Surrogate-model predictions

Crystal, Symmetry, System, Functional, Result
YF3, -, "W atom at an interstitial site carrying total charge +4, orthorhombic", ML-r2SCAN, kinetic barrier to long-range diffusion 2.13 eV
LiTaO3, -, "interstitially diffusing S with charge +2, rhombohedral", ML-predicted r2SCAN, diffusion barrier 1.36 eV
germanium, -, interstitial F atoms carrying total charge +1, ML-r2SCAN, kinetic barrier to long-range diffusion 1.22 eV
rutile SnO2, -, C(i) carrying total charge 0, ML-estimated r2SCAN, migration barrier 1.51 eV
garnet Al₅Y₃O₁₂, Ia-3d, "interstitial vanadium diffusion, q=+1", ML-predicted DFT-HSE06, migration barrier 1 eV
GeO2, P42/mnm, "B on interstitial sites in charge state +1, rutile", ML-predicted HSE06, energy barrier for diffusion (excluding formation) 1.54 eV
4H-SiC, -, vacancy-mediated W_Si (V_Si partner) with charge 0, ML-estimated r2SCAN, energy barrier for diffusion (excluding formation) 5.13 eV
zinc-blende GaAs, -, W on interstitial sites [+2], ML-HSE06, diffusion barrier 1.42 eV